Hf-Sc-Re compound HfScRe [No. 74], (031)-oriented surface by ML-r2SCAN -> γ_surf 2.1 J/m^2
Na2Cr2Sb (sodium chromium antimonide) [No. 15], (11-1)-oriented surface by ML-r2SCAN -> γ_surf 0.6 J/m^2
(01-15)-oriented LaY5InBi5Te8 surface [No. 160] by ML-r2SCAN -> γ_surf 0.4 J/m^2
Lu3Mn3Ga2Si (lutetium manganese gallium silicide) [No. 189], (11-22)-oriented surface by ML-r2SCAN -> γ_surf 1.6 J/m^2
(103)-oriented GeTe surface [No. 62] by ML-r²SCAN+D4 -> γ_surf 0.3 J/m^2
Sn8O2N3 [C2/m], (221) surface by ML-r2SCAN -> γ_surf 0.3 J/m^2
PbZn5S6 (lead zinc sulfide) [No. 12], (201)-oriented surface by ML-r²SCAN+rVV10 -> γ_surf 0.5 J/m^2
Mn-Pd compound MnPd [No. 123], (101)-oriented surface by ML-r2SCAN -> γ_surf 1.6 J/m^2
Cr5Mo3 [Pmm2], (010) surface by ML-r²SCAN+rVV10 -> γ_surf 3.0 J/m^2
(010)-oriented TlCd5S(SH)6F5 surface [No. 6] by ML-r²SCAN+rVV10 -> γ_surf 0.4 J/m^2
Na2HgCd2Se4 (sodium mercury cadmium selenide) [No. 15], (011)-oriented surface by ML-r2SCAN -> γ_surf 0.3 J/m^2
AgZn4Ga3 [C2/m], (201) surface by ML-r2SCAN -> γ_surf 0.6 J/m^2